Estimates, from a fitted model

# ML-estimated volume per atom [Å³]
HO3F2: 12.1
C2H6NNaO4S2: 11.2
LuMg3As2B3O14: 10.6
NdYbNa3Rb3S6: 28
Ca5In2As6: 25
InGaNaP2HO9 (P21/c, monoclinic): 11.1
CrAg2P2H2CO8: 12.2
Mn3H6NCl3O7: 12.4
Hf2K2Sb2O: 26
Mn2H7ZnAsO8: 9.7
RbTeI3 (Pm-3m, cubic): 44
Zr4GeH12O3: 9.6
Ga4Sr3K4: 40
Si2AsH6SN3O4: 11.2
NiNF5C2Se4: 18.8
Re10Ta2Te4O: 18.4